1. Sr9Mg12Mn6Fe2 (space group I4/mmm): ML-DFT-r2SCAN longitudinal wave velocity 4.11 km/s
2. potassium metatitanate (space group No. 64): ML-DFT-r2SCAN first-order pressure coefficient of the electronic gap 21 meV/GPa
3. SrYNp2Si2S2 (space group No. 129): ML-DFT-r2SCAN net spin moment 0.039 μB/atom
4. orthorhombic potassium sulfate: ML-r2SCAN + SOC spin splitting of the conduction band 0.0 meV
5. Hf3Zr6Ga9As2 (space group No. 123): ML-DFT-r2SCAN elastic stiffness C13 78 GPa
6. W3In8 (space group No. 12): ML-DFT-r2SCAN interband imaginary permittivity ε″ at 2 eV 25.2
7. MgScCrO4 (space group No. 74): ML-r2SCAN+U hole mass parallel to the c-axis 5.0 m_0
8. WFeNi6 (space group P4/mmm): ML-DFT-r2SCAN maximum plasma energy ħω_p 2.74 eV
9. C13H12N2O4P2 (space group No. 2): ML-r2SCAN+rVV10 shifted to the HSE06 gap lowest photon energy with direct absorption coefficient α_dir ≥ 10 μm⁻¹ 4.37 eV
10. Ag5Zn (space group No. 189): ML-DFT-r2SCAN interband imaginary permittivity ε″ at 2 eV 3.93
11. Mg4Mn3Nb6Mo3Pt2C6 (space group Cmcm): ML-DFT-r2SCAN ε2 at 633 nm 21.9
12. RbLuS2(0001) [R-3m]/RbF(100) [Fm-3m] heterojunction: ML-r2SCAN+rVV10 with HSE06 band edges conduction band discontinuity ΔEc (positive if higher in RbLuS2) -0.28 eV